* amorphous Sn0.64Hf0.36: ML-r2SCAN+rVV10 (remark: a learned potential made the glass) mean coordination number (MCN) 8.5
* amorphous Co0.85Mo0.09B0.06: ML-r²SCAN (remark: a learned potential made the glass) mean coordination number (MCN) 12.5
* amorphous B0.48W0.46Cr0.06: ML-r²SCAN (remark: a learned potential made the glass) mean coordination number (MCN) 10.9
* amorphous Te0.51Se0.29Ge0.2: ML-r2SCAN+rVV10 (remark: a learned potential made the glass) mean coordination number (MCN) 2.5
* amorphous Zr0.71Ni0.22Sc0.07: ML-r²SCAN (remark: a learned potential made the glass) mean coordination number (MCN) 12.3
* amorphous Ta0.51Se0.27Sb0.22: ML-r2SCAN+rVV10 (remark: a learned potential made the glass) mean coordination number (MCN) 8.0
* amorphous Ge7Hf50Se43: ML-r2SCAN+rVV10 (remark: a learned potential made the glass) mean coordination number (MCN) 7.9
* amorphous S0.52Se0.25B0.23: ML-r2SCAN+rVV10 (remark: a learned potential made the glass) mean coordination number (MCN) 2.7
* amorphous Ge38Ga14Te48: ML-r2SCAN+rVV10 (remark: a learned potential made the glass) mean coordination number (MCN) 3.2
* amorphous Co0.56Al0.23W0.12Ti0.09: ML-r²SCAN (remark: a learned potential made the glass) mean coordination number (MCN) 12.5
* amorphous Fe45Co21Sr23Lu11: ML-r²SCAN (remark: a learned potential made the glass) mean coordination number (MCN) 11.2
* amorphous Se0.65Ge0.28P0.07: ML-r2SCAN+rVV10 (remark: a learned potential made the glass) mean coordination number (MCN) 2.6
* amorphous Al0.79N0.17O0.04 (density 1.887 g/cm³): ML-r2SCAN+rVV10 (remark: a learned potential made the glass; the potential biases the coordination) mean coordination number (MCN) 5.0
* amorphous Co76Zr17B7: ML-r²SCAN (remark: a learned potential made the glass) mean coordination number (MCN) 12.2
* amorphous Fe0.52Co0.17Ta0.16B0.15: ML-r²SCAN (remark: a learned potential made the glass) mean coordination number (MCN) 12.3
* amorphous La0.77N0.14Hf0.06H0.03 (density 2.537 g/cm³): ML-r2SCAN+rVV10 (remark: a learned potential made the glass; the potential biases the coordination) mean coordination number (MCN) 8.2